Estimated by a model fitted to DFT

| formula | symmetry | system | method | remark | result |
|---|---|---|---|---|---|
| 3C-SiC | - | diffusion of interstitial Ti, +3 charge state | ML-estimated r2SCAN meta-GGA | - | migration barrier 2.84 eV |
| tetragonal ZrO2 | - | diffusion of interstitial In, +1 charge state | ML-HSE06 hybrid DFT | - | migration barrier 1.41 eV |
| monoclinic HfO2 | P21/c | interstitial Be next to interstitial N | ML-HSE06 hybrid DFT | - | binding energy (positive if they attract) (Be_i(0) + N_i(-3) → Be_i–N_i(-3)) 0.63 eV |
| orthorhombic NiSi | - | diffusion of interstitial F | ML-predicted r2SCAN meta-GGA | - | migration barrier 0.54 eV |
| zinc-blende GaAs | F-43m | As on Ga's site next to Hf on Ga's site | ML-estimated HSE06 hybrid DFT | shallow levels aren't counted | transition level below conduction band (+3/+2) 1.21 eV |
| diamond cubic Si | Fd-3m | In on Si's site next to Pd on Si's site | estimated HSE06 hybrid DFT | - | binding energy (positive if they attract) (In_Si(-1) + Pd_Si(+1) → In_Si–Pd_Si(0)) 0.99 eV |
| zincblende CdTe | - | diffusion of interstitial Si, +2 charge state | surrogate HSE06 hybrid DFT | - | migration barrier 0.82 eV |
| zincblende ZnS | - | nearest-neighbor Cl_i–Ag_Zn pair | estimated HSE06 hybrid DFT | - | binding energy (positive if they attract) (Ag_Zn(0) + Cl_i(+1) → Ag_Zn–Cl_i(+1)) 0.42 eV |